ML-r2SCAN+U predicts that triclinic CaY₂MoO₆ (space group No. 1) has a mean electron effective mass of 11.5 electron masses.
ML-r2SCAN gives GaZr2SbO8 (space group Immm) a mean electron effective mass of 0.48 electron masses.
ML-r2SCAN+rVV10 predicts that triclinic I₅H₉CdClN₂Se₃ (space group No. 2) has a mean electron effective mass of 1.30 electron masses.
ML-r2SCAN predicts that rhombohedral LaV₂O₆(IO₃) (space group No. 166) has a mean electron effective mass of 4.4 electron masses.